# ML estimates

With ML-DFT-r2SCAN, we obtain for cubic Sc<sub>2</sub>InGaP<sub>4</sub> (Fd-3m) a minimum phonon thermal conductivity of 0.94 W/(m K).